Formula & Symmetry & Functional & Result \\
\hline
Y2Lu2H4Cl5O5 & P21/m & ML-r2SCAN and r2SCAN+rVV10 & refractive index 1.82 \\
Co6HfMgScZn11 & P4mm & ML-r2SCAN & interband ε2 (0.5 eV) 64 \\